Estimated by a model fitted to DFT

bulk hexagonal BN, nearest-neighbour configuration of interstitial Cu and a vacancy on the B sublattice; ML-predicted HSE06; binding energy (positive if they attract) (v_B(-2) + Cu_i(+1) → v_B–Cu_i(-1)) 5.94 eV
zinc-blende BAs, nearest-neighbour configuration of the Ca-on-B substitution and P substituting for As; surrogate HSE06; neutral complex dissociation energy 0.71 eV
α-Al2O3, nearest-neighbor pair of a nitrogen atom at an interstitial site and tungsten in place of one aluminum atom; ML-predicted HSE06; neutral binding energy 3.23 eV
c-Si, nearest-neighbour pair of the Si monovacancy and Ba substituting for Si; ML-estimated HSE06; binding energy of the neutral pair 4.58 eV
wurtzite AlN, substitutional Li on the Al site and the Te_N substitutional defect side by side; surrogate HSE06; E_B (neutral) 6.93 eV
polar orthorhombic HfO2, F-on-O substitution immediately neighbouring the Br_O substitutional defect; ML-estimated HSE06; complex binding energy for total charge -2 0.85 eV
bixbyite In2O3 in Ia-3, complex of a Cu atom occupying an In site and a N atom occupying an O site; ML-predicted HSE06; E_B (neutral) 2.61 eV
4H-SiC, nearest-neighbour configuration of S at a site normally held by C and one Te atom in place of a host C atom; ML-estimated HSE06; complex binding energy for total charge +2 0 eV
wurtzite ZnO in P63mc, F on O's site next to interstitial Li; ML-predicted HSE06; binding energy of the +2 complex -0.54 eV
wurtzite GaN, Fe_Ga-Ga_i pair; estimated HSE06; binding energy (attraction positive) for Fe_Ga(0) + Ga_i(+3) → Fe_Ga–Ga_i(+3) 1.03 eV
monoclinic ZrO2 in P21/c, Cl interstitial adjacent to the La-on-Zr substitution; ML-estimated HSE06; binding energy for E_F pinned at mid-gap 0.54 eV
low quartz (SiO2), vacant Si site with substitutional B on the Si site as its nearest neighbour; ML-HSE06; complex binding energy, B_Si(0) + v_Si(0) → B_Si–v_Si(0) 1.58 eV
zinc-blende GaAs, Be_Ga substitution next to a H interstitial; surrogate HSE06; binding energy for E_F pinned at the valence band's top 0.74 eV
β-Si3N4 in P63/m, phosphorus substituting for silicon beside sodium at a silicon site; surrogate HSE06; binding energy (positive if they attract) (Na_Si(-1) + P_Si(+1) → Na_Si–P_Si(0)) 1.4 eV
diamond-cubic Ge in Fd-3m, Hf atom occupying a Ge site next to a Ge interstitial; ML-HSE06; binding energy of the +2 complex 0.69 eV
2H-MoS2 in P63/mmc, interstitial Fe atom next to one Ca atom in place of a host Mo atom; ML-estimated HSE06; binding energy (positive if they attract) (Ca_Mo(-1) + Fe_i(+1) → Ca_Mo–Fe_i(0)) 1.8 eV